Rough figures, taken from calculations and perturbed at random

crystal; system; method; remark; energy released by the reaction Ti_Hf(-1) + N_i(-3) → Ti_Hf–N_i(-4) [eV]
m-HfO2; first-neighbour pair formed by N at an interstitial site and one Ti atom in place of a host Hf atom; approximate HSE06; "a lower state of Ti_Hf–N_i(-4) may be missing; Ti_Hf–N_i can rearrange into a lower defect; N_i(-3) can rearrange into a lower defect; the host may rearrange around N_i(-3); N_i can rearrange into a lower defect"; -0.53